Machine-learning estimates, not calculations

P-6m2 WN(0001) on I4/mcm TiSb2(112)
functional: ML-predicted r2SCAN+rVV10
ideal work of separation: 3.87 J/m^2

R32 Ni$_3$S$_2$(10$\bar{1}$1) grown on Pm$\bar{3}$m TiIr$_3$(111)
functional: ML-predicted r2SCAN+rVV10
ideal work of separation: 2.75 J/m^2

Pm-3m NbO(100) on Fm-3m HfC(100)
functional: ML-predicted r2SCAN+rVV10
ideal work of separation: 2.87 J/m^2

Fd$\bar{3}$m LaPt$_2$(110) grown on Pnma CaTiO$_3$(100)
functional: ML-predicted r2SCAN+rVV10
remark: this method failed a lab check: work of separation
ideal work of separation: 1.79 J/m^2

Cmcm NiB(010) on C2/m Pt3Si(11-1)
functional: ML-predicted r2SCAN+rVV10
ideal work of separation: 3.01 J/m^2

Pd(001) bonded to TaSi$_2$(10$\bar{1}$1)
functional: ML-predicted r2SCAN+rVV10
remark: this method has passed no lab check, and failed one on pairs that react
ideal work of separation: 4.44 J/m^2

Pm$\bar{3}$m SrMnO$_3$(110) grown on R$\bar{3}$m CaCN$_2$(01$\bar{1}$2)
functional: ML-predicted r2SCAN+rVV10
ideal work of separation: 1.02 J/m^2

Pt(111) bonded to rutile-structured SiO$_2$(100)
functional: ML-predicted r2SCAN+rVV10
remark: this method failed a lab check: a work of adhesion's change between two substrates
ideal work of separation: 0.4 J/m^2